Estimates for ideal, clean interfaces

| Formula | Method | Remark | Work of separation W_sep [J m⁻²] |
|---|---|---|---|
| film of rhombohedral KLaO2 (10-14) on cubic MgIn2S4 (100) | estimated r²SCAN+rVV10 | - | 0.73 |
| film of hexagonal ZrNi3 (0001) on trigonal MgBe2N2 (0001) | estimated r²SCAN+rVV10 | this method failed a lab check: work of separation | 1.47 |
| film of orthorhombic WP2 (010) on orthorhombic BaPd (010) | estimated r²SCAN+rVV10 | - | 1.48 |
| R-3m PtTe(0001) on I-42d CuAlSe2(110) | estimated r²SCAN+rVV10 | this method failed a lab check: work of separation | 0.3 |
| film of hexagonal Ti (10-10) on hexagonal WC (10-10) | estimated r²SCAN+rVV10 | - | 5.99 |
| film of cubic YAg (100) on tetragonal Ca4As2O (001) | estimated r²SCAN+rVV10 | this method failed a lab check: work of separation | 1.08 |
| Pm-3m HoRh(111) on Pnma CaZrO3(010) | estimated r²SCAN+rVV10 | this method failed a lab check: work of separation | 1.96 |
| film of cubic Cu (111) on cubic K2PtCl6 (111) | estimated r²SCAN+rVV10 | this method failed a lab check: work of separation | 0.83 |
| P-3m1 Ti2O(0001) on I-42m Cu2HgGeS4(110) | estimated r²SCAN+rVV10 | this method failed a lab check: work of separation | 3.51 |
| film of rhombohedral CdCN2 (11-20) on cubic C (110) | estimated r²SCAN+rVV10 | - | 1.33 |
| film of cubic Al (111) on rhombohedral CaPdF6 (01-12) | estimated r²SCAN+rVV10 | this method failed a lab check: work of separation | 4.6 |
| film of hexagonal PbI2 (0001) on hexagonal SrP (10-10) | estimated r²SCAN+rVV10 | - | 0.61 |